Machine-learning estimates, not calculations

estimated HSE06 gives a Cd atom occupying a Hf site paired with a Zr_Hf substitution in polar orthorhombic HfO2 (remark: shallow levels aren't counted) a location of ε(0/-1) above the valence band edge of 1.08 eV.

ML-estimated HSE06 predicts that Si at a C site beside a Mg atom occupying a Si site in 4H-SiC (remark: shallow levels aren't counted) has a thermodynamic +2/0 level above the valence band of 0.92 eV.